A fitted model's guesses for materials that may not exist (not simulated directly).

With ML-DFT-r2SCAN, we obtain for a neutral Lu vacancy in LaLu3As4O16 (P3121) (Lu-rich) a formation energy before relaxation of 17 eV. Calculations on V_O (q = 0) in BaO7Si2Zr (C2) (μ_O at the O-rich limit) with ML-DFT-r2SCAN yield a formation energy before relaxation of 6 eV. Calculations on V_Al (q = 0) in Al2NiY (Cmcm) (μ_Al at the Al-rich limit) with ML-DFT-r2SCAN yield a formation energy before relaxation of 3.0 eV. With ML-DFT-r2SCAN, we obtain for V_Pt (q = 0) in Pt6Si7Zn7 (Im-3m) (μ_Pt at the Pt-rich limit) a formation energy before relaxation of 3.0 eV. Calculations on V_Mg (q = 0) in Mg3Sn (Cmcm) (μ_Mg at the Mg-rich limit) with ML-DFT-r2SCAN yield a formation energy before relaxation of 0.6 eV. With ML-DFT-r2SCAN, we obtain for V_Ba (q = 0) in Au2BaRu2 (Cmcm) (μ_Ba at the Ba-rich limit) a formation energy before relaxation of 3.3 eV. Calculations on V_Te (q = 0) in Ag2GeSTe2 (Cmc21) (μ_Te at the Te-rich limit) with ML-DFT-r2SCAN yield a formation energy before relaxation of 1.7 eV. With ML-DFT-r2SCAN, we obtain for V_Ni (q = 0) in B3NiZr8 (P-6m2) (μ_Ni at the Ni-rich limit) a formation energy before relaxation of 1.7 eV. Calculations on v_Sr (q = 0) in IrO6SrV (C2) (μ_Sr at the Sr-rich limit) with ML-DFT-r2SCAN yield a formation energy before relaxation of 10 eV. Calculations on a neutral In vacancy in InMg3Sb4 (P-43m) (In-rich) with ML-r²SCAN+rVV10 yield a formation energy before relaxation of 2.7 eV. Calculations on V_Pd (q = 0) in Ga2Pd5 (C2/c) (μ_Pd at the Pd-rich limit) with ML-DFT-r2SCAN yield a formation energy before relaxation of 1.3 eV. With ML-r²SCAN+rVV10, we obtain for V_In (q = 0) in Ga4InSb5 (Imm2) (μ_In at the In-rich limit) a formation energy before relaxation of 2.9 eV. Calculations on v_Cd (q = 0) in CdClO15Rb4V5 (P4) (μ_Cd at the Cd-rich limit) with ML-DFT-r2SCAN yield a formation energy before relaxation of 7 eV. With ML-DFT-r2SCAN, we obtain for a neutral La vacancy in La2Ni3InGe4 (P-4m2) (La-rich) a formation energy before relaxation of 4.7 eV. Calculations on V_O (q = 0) in lanthanum oxyorthosilicate (C2/c) (μ_O at the O-rich limit) with ML-DFT-r2SCAN yield a formation energy before relaxation of 6 eV. Calculations on V_K (q = 0) in potassium metagallate (R-3m) (μ_K at the K-rich limit) with ML-DFT-r2SCAN yield a formation energy before relaxation of 4.0 eV.